Estimated by a model fitted to DFT

When Nb at a site normally held by Sn as a nearest neighbour of interstitial Cr in rutile SnO2 is calculated with surrogate HSE06, the energy released by the reaction Nb_Sn(+1) + Cr_i(+3) → Nb_Sn–Cr_i(+4) is -0.96 eV. When one Be atom in place of a host Al atom paired with an empty Al lattice site at nearest-neighbour distance in α-Al2O3 is calculated with surrogate HSE06 (remark: shallow levels aren't counted), the E(+2/+1) − E_VBM is 0.7 eV. We ran surrogate HSE06 hybrid DFT on a substitutional Sb atom next to an interstitial vanadium atom in Si (remark: shallow levels aren't counted) and found that its trap level E_t − E_v (0/+1) is 0.95 eV. When a nearest-neighbor pair of the O vacancy and Be substituting for Hf in m-HfO2 is calculated with surrogate HSE06, the Fermi-level-dependent binding energy at the conduction band's bottom is -0.17 eV. When Al on C's site next to Cl on Si's site in 4H-SiC in P63mc is calculated with ML-estimated HSE06, the neutral binding energy is 3.25 eV. We ran ML-HSE06 on As on Sb's site next to Be on Ga's site in zinc-blende GaSb and found that its binding energy in the neutral charge state is -0.03 eV. When the Ga_Si-Y_Si complex in SiGe, ordered as zinc blende (the real alloy is random) is calculated with ML-predicted HSE06, the binding energy evaluated at mid-gap is -0.28 eV. When the +1 state of Mn atom at an interstitial site in rhombohedral LaAlO3 is calculated with ML-estimated r2SCAN, the diffusion barrier is 1.3 eV.